Throughout this document, values are a machine-learned model's estimates of what the named functional would produce, not calculations or measurements. Some random noise has been added.

In estimated r2SCAN, the segregation energy (final minus initial energy as the dopant leaves the semiconductor interior for the best interface site) associated with the Ta_i defect at the interface of SiGe(110) with an overlayer of TiRh3 (remark: an idealized interface) is about -1.8 eV.
The short answer is that the estimated HSE06 pairwise binding energy for 1L MoTe2 with one Y atom in place of a host Te atom sitting right next to the Fe_Te substitutional defect (remark: all defects neutral) is 1.2 eV.
The estimated r2SCAN number for the segregation energy (final minus initial energy as the dopant leaves the semiconductor interior for the best interface site) of In substituting for Si at the plane of contact between Ba (bcc) and Si(001) (remark: an idealized interface) is -1.27 eV.
For SiC(11-20) (4H type) coated with Ga(010), with Mn at a dose of 1.9e14 cm^-2 at the boundary (remark: this method failed its lab check), we find the estimated r2SCAN+rVV10 interfacial work of separation to be about 2.12 J/m².
The estimated HSE06 E_bind (isolated defects minus complex) for neutral defects for a nearest-neighbor Fe(Si)–Ag(i) pair in Si-I is 2.3 eV.
